{"compound": "Zn4MnOS4", "space_group": "No. 8", "method": "ML-r²SCAN, quasi-harmonic to first order", "direction-averaged linear expansion coefficient αL(300 K) computed with the r2SCAN functional [×10⁻⁶ K⁻¹]": 6.2}
{"compound": "AlTaWO7 (aluminum tantalum tungsten oxide)", "space_group": "No. 52", "method": "ML-PBEsol+U", "remark": "without LO-TO splitting", "maximum zone-center phonon frequency (no LO-TO splitting) [1/cm]": 991}
{"compound": "MnNbTe4 (manganese niobium telluride)", "space_group": "No. 10", "method": "ML-r²SCAN+rVV10", "E_form [eV/atom]": -0.43}
{"compound": "AuIn5Te8 (gold indium telluride)", "space_group": "No. 111", "method": "ML-r²SCAN and r²SCAN+rVV10", "static dielectric constant κ": 14.8}
{"compound": "zirconium(IV) oxide", "space_group": "No. 136", "system": "O_i migration, path: the easiest", "method": "ML-HSE06 on a learned potential's paths", "E_mig [eV]": 1.26}
{"compound": "CaZrGeO5", "space_group": "P-1", "system": "Sc on Zr's site", "method": "ML-hybrid DFT (HSE06)", "remark": "further charges may be stable", "(-1/0) CTL above the VBM [eV]": 1.10}
{"compound": "YRh2Sn", "space_group": "I4/mmm", "system": "(112) surface", "method": "ML-DFT (r2SCAN)", "surface formation energy [J/m²]": 1.12}
{"compound": "amorphous ZnWGeGaOx (Zn:W:Ge:Ga = 35:29:23:13)", "method": "ML-DFT (r2SCAN)", "remark": "a learned potential made the glass", "static dielectric constant": 10.0}
{"compound": "YBiAlRhO6", "space_group": "P-1", "system": "(210) surface", "method": "ML-DFT (r2SCAN)", "ionisation energy [eV]": 4.96}
{"compound": "Zr6PSe2", "space_group": "P-62m", "system": "Se migration by the vacancy mechanism, path: the easiest", "method": "ML-r²SCAN on a learned potential's paths", "E_mig [eV]": 1.82}
{"compound": "amorphous SiO2/HfO2 with a mixed-oxide dipole layer (50% Ba, 50% Gd)", "method": "ML-DFT (r2SCAN)", "remark": "a learned potential made the glass; this method failed a lab check; the HfO2 is largely crystalline", "Vt shift [V]": -0.970}
{"compound": "Y2Zn3Si (yttrium zinc silicide)", "space_group": "No. 194", "method": "ML-DFT (r2SCAN)", "plasma frequency ωp [eV]": 3.37}
{"compound": "NiRuO5F4", "space_group": "No. 1", "system": "(111) surface, from the bulk band edges", "method": "ML-r²SCAN+rVV10", "ionisation energy [eV]": 7.37}
{"compound": "Cu2NiAu", "space_group": "P4mm", "system": "(110) surface", "method": "ML-RPBE", "RPBE ΔE_ads(*N) [eV]": 0.60}
{"compound": "Nb(110) on rutile-type GeO2(101)", "method": "ML-r²SCAN+rVV10 with HSE06 band edges", "n-type barrier height [eV]": 0.37}
{"compound": "SbS24I3", "space_group": "No. 160", "method": "ML-r²SCAN+rVV10", "remark": "without LO-TO splitting", "maximum zone-center phonon frequency (no LO-TO splitting) [1/cm]": 559}
{"compound": "RaTb2CdO5 (radium terbium cadmium oxide)", "space_group": "No. 62", "method": "ML-DFT (r2SCAN)", "static dielectric constant κ": 21.0}
{"compound": "Ba2CrO4 (barium chromium oxide)", "space_group": "No. 14", "method": "ML-r²SCAN+U", "modulus of elasticity in shear [GPa]": 31.3}
{"compound": "hexagonal NbN(10-11)/orthorhombic Ba2ZnSb2(010) Schottky contact", "method": "ML-r²SCAN+rVV10 with HSE06 band edges", "remark": "this method failed a lab check", "n-type barrier height [eV]": 0.05}
{"compound": "amorphous SnScTeAlOx (Sn:Sc:Te:Al = 61:22:13:4)", "method": "ML-r²SCAN with HSE06's shift", "remark": "a learned potential made the glass; this method failed a lab check", "predicted Tauc optical gap [eV]": 3.15}
{"compound": "C22H38O6", "space_group": "No. 1", "method": "ML-DFT (r2SCAN)", "hole mass [m_e]": 14.3}
{"compound": "Ca2Bi2Se6", "space_group": "P21/c", "system": "(100) surface", "method": "ML-DFT (r2SCAN)", "ionisation energy [eV]": 4.90}
{"compound": "La-Co-In compound La8CoIn3", "space_group": "No. 186", "method": "ML-hybrid DFT (HSE06)", "predicted band gap Eg [eV]": 0.00}
{"compound": "Th-Be compound ThBe2", "space_group": "No. 6", "method": "ML-r²SCAN+rVV10", "E_form [eV/atom]": 0.00}
{"compound": "Sn-Pd-Ga compound SnPdGa2", "space_group": "No. 63", "system": "(021) surface", "method": "ML-DFT (r2SCAN)", "surface formation energy [J/m²]": 0.66}
{"compound": "K2SbHCl6", "space_group": "Cm", "method": "ML-r²SCAN+rVV10", "CBM effective mass [m_e]": 1.05}
{"compound": "GdCrSe3 (gadolinium chromium selenide)", "space_group": "No. 62", "system": "(121) surface", "method": "ML-r²SCAN+U", "ionisation energy [eV]": 5.46}
{"compound": "ML Sb2Te3/NiTe2 interface", "method": "ML-r²SCAN+rVV10 with HSE06 band edges", "remark": "this method failed a lab check", "n-type barrier height [eV]": 0.04}
{"compound": "ZnSe(001) contacted by LaOs2", "method": "ML-r²SCAN with HSE06 band edges", "remark": "this method failed a lab check", "n-type barrier height [eV]": 0.51}
{"compound": "Ag2GaBS4", "space_group": "No. 82", "system": "(101) surface", "method": "ML-DFT (r2SCAN)", "surface formation energy [J/m²]": 0.36}
{"compound": "HfAu2B3 (hafnium gold boride)", "space_group": "No. 63", "method": "ML-DFT (PBEsol)", "bulk modulus [GPa]": 200}
{"compound": "Rh2Si5 (rhodium silicide)", "space_group": "No. 15", "system": "(31-1) surface", "method": "ML-DFT (r2SCAN)", "work function Φ [eV]": 4.70}